These calculated values have been blurred a little, so none is exact

Q: What does approximate HSE06 give for the complex formed by an O monovacancy and Al incorporated on the Hf sublattice in monoclinic HfO2 (P21/c, no. 14)?
A: The (+2/+1) level relative to the valence band maximum is 0.44 eV.

Q: What does approximate HSE06 give for the complex formed by Ga incorporated on the Al sublattice and Ga incorporated on the Al sublattice in alpha-Al2O3 (remark: some electrons of Ga_Al–Ga_Al(-2) may be the host's own)?
A: The (0/-2) level relative to the valence band maximum is 7.59 eV.